LiAl$_2$PN$_4$(010) surface [Pmn2$_1$] was studied in ML-r2SCAN+rVV10, where its IP equals 5.3 eV. Within ML-r2SCAN meta-GGA, Ba$_4$RuPt$_3$O$_{12}$(12-32) surface [R3] is found to have an IP of 3.8 eV. The (001) surface of Cs2MgF4 [I4/mmm] was studied in ML-r2SCAN meta-GGA, where its IP equals 5.9 eV. Within ML-r2SCAN meta-GGA, BaCrO$_3$(11-2) surface [P2$_1$/c] is found to have an IP of 4.1 eV. Within ML-r2SCAN+rVV10, Hg$_2$ZnS$_3$(100) surface [Cmc2$_1$] is found to have an IP of 6.0 eV. Within ML-r2SCAN+rVV10, the (0001) surface of CrSiS3 [P-31m] is found to have an IP of 6.2 eV. V$_2$O(SO$_4$)$_2$(010) surface [C2/m] was studied in ML-r2SCAN+U, where its IP equals 6.8 eV. HgZrN$_2$(110) surface [Pna2$_1$] was studied in ML-r2SCAN meta-GGA, where its IP equals 4.8 eV. K$_4$In$_2$S$_5$(001) surface [P-1] was studied in ML-r2SCAN+rVV10, where its IP equals 4.6 eV. CdZr$_2$O$_5$(110) surface [Cmcm] was studied in ML-r2SCAN meta-GGA, where its IP equals 6.5 eV. The (10-13) surface of Li2HfN2 [P-3m1] was studied in ML-r2SCAN+rVV10, where its IP equals 3.5 eV. Cr$_3$Si$_2$Te$_3$Pb$_6$O$_{25}$(101) surface [P2$_1$] was studied in ML-r2SCAN meta-GGA, where its IP equals 5.9 eV.